ML-r2SCAN and r2SCAN+rVV10 gives Zn₃Sb₂P₄ (I2₁2₁2₁) an εs of 17.0.

ML-r2SCANh predicts that SnAg₂SrSe₄ (I222) has an εs of 14.3.

ML-r2SCAN meta-GGA predicts that SiTeO5 (Imma) has an εs of 7.6.

ML-r2SCAN and r2SCAN+rVV10 predicts that IrAuS₂ (P2/c) has an εs of 13.1.